formula  space group  theory  volumetric mass density [g/cm³]
BaNa₁₂Zr₂Mn₃Ru  Cmcm  ML-r2SCAN  2.5
Li₂NiGa  F4̄3m  ML-r2SCAN  4.9